{"compound": "BeP2", "space_group": "No. 92", "method": "ML-r2SCAN", "ΣI_IR [km/mol]": 251}
{"compound": "MnTi3", "space_group": "No. 71", "method": "ML-r2SCAN", "reflectance at 633 nm [%]": 56.2}
{"compound": "Ag2SiTeO6", "space_group": "No. 146", "method": "ML-r2SCAN", "hole Fröhlich coupling constant": 4.5}
{"compound": "Ca6H19C12IO2", "space_group": "No. 85", "method": "ML-HSE06", "bandgap calculated with spin–orbit coupling (SOC) [eV]": 4.68}